# Learned estimates of DFT results (not first-principles results)

Crystal & Symmetry & System & Theory & Remark & Result \\
\hline
intermetallic La4PtCu3(001) slab & Pmm2, orthorhombic & - & ML-RPBE & - & ΔE_CO* (RPBE) -1.25 eV \\
Ga2SnF8 & P41 & - & ML-r²SCAN & - & electron effective mass 1.14 m_e \\
non-crystalline B/Zn-doped Al2O3 (14 cation % B and 10 cation % Zn) & - & - & ML-r²SCAN+rVV10 & a learned potential made the glass & modulus of elasticity 138 GPa \\
non-crystalline Zn-Al-In-O (cation ratio Zn:Al:In = 66:23:11) & - & - & ML-r²SCAN+rVV10 & a learned potential made the glass & energy of formation from the elements -2.00 eV atom⁻¹ \\
film of CaTe (100) [Fm-3m] on Rb2PtS2 (001) [Immm] & - & - & ML-r²SCAN+rVV10 with HSE06 band edges & - & valence band offset ΔE_v (positive if lower in Rb2PtS2) -1.43 eV \\
MgRh4Si6 & I-42m & - & ML-r²SCAN & - & plasma frequency 3.15 eV \\
monolayer α-In2Se3 (octahedral In down) on TiTe2 & - & - & ML-r²SCAN+rVV10 & - & unrelaxed work of separation W_sep 0.26 J/m2 \\
intermetallic Au3Zn4 & Immm, orthorhombic & - & ML-r²SCAN & - & plasma frequency 8.22 eV \\
non-crystalline tin-silver-silicon (43 at.% Sn, 4 at.% Ag and 53 at.% Si) & - & - & ML-r²SCAN+rVV10 & a learned potential made the glass & modulus of elasticity 70 GPa \\
AlSiP3 & Pnma, orthorhombic & O_{P} defect & ML-HSE & further charges may be stable & (+1/0) CTL above the VBM 0.78 eV \\
Rb2Sr2Ta3O10 (rubidium strontium tantalum oxide) & I4/mmm, tetragonal & - & ML-r²SCAN+rVV10 & - & estimated electronic band gap 0.00 eV \\
Ca2BiPtO6 (calcium bismuth platinum oxide) & P2_1/c, monoclinic & - & ML-r²SCAN & - & modulus of rigidity (G) 57 GPa \\
ScRh3/AlAs (001) & - & - & ML-r²SCAN & - & interfacial energy 0.03 J/m2 \\
Ag3Sm8As2S6 & I4/mmm, tetragonal & - & ML-r²SCAN, quasi-harmonic to first order & - & average linear CTE at room temperature (r2SCAN) 11.8 ×10⁻⁶ K⁻¹ \\
AuSn (0001) [P6_3/mmc]/CaO (100) [Fm-3m] Schottky contact & - & - & ML-r²SCAN+rVV10 with HSE06 band edges & this method failed a lab check & electron Schottky barrier 2.60 eV \\
non-crystalline Si-Al-Mg-O (cation ratio Si:Al:Mg = 40:34:26) & - & - & ML-r²SCAN & a learned potential made the glass & form. energy -2.99 eV atom⁻¹ \\
N2S3O2 & C2/c, monoclinic & H_{i} defect & an ML model of the study of a defect (r²SCAN+rVV10, against HSE06's band edges) & further charges may be stable & defect formation energy at mid-gap under the most favorable growth conditions 1.03 eV \\
intermetallic TaW4Mo4(103) slab & I4/mmm, tetragonal & - & ML-r²SCAN & - & electron work function 4.18 eV \\
Zn3In2Se6 (zinc indium selenide) & R3, rhombohedral & - & ML-r²SCAN+rVV10 & without LO-TO splitting & highest Γ-point phonon frequency 237 1/cm \\
Os2CoFr2Br2F12 & F-43m, cubic & - & ML-HSE & - & estimated electronic band gap 1.99 eV \\
ZrVSi/AlAs (110) & - & - & ML-r²SCAN & - & interfacial energy 0.62 J/m2 \\
non-crystalline silicon-tellurium-selenium (54 at.% Si, 10 at.% Te and 36 at.% Se) & - & - & ML-r²SCAN with HSE06's shift & a learned potential made the glass; this method failed a lab check & estimated Tauc optical gap 1.66 eV \\
NdZnAl5O10 (neodymium zinc aluminum oxide) & P-1, triclinic & - & ML-HSE & 4f levels left out & estimated electronic band gap 5.69 eV \\
GaN channel with a Ti0.6Nb0.4O2.2 dielectric & - & - & ML-r²SCAN with hybrid band edges & a learned potential made the glass; this method failed a lab check & conduction band offset ΔE_c (positive if lower in GaN) 0.70 eV \\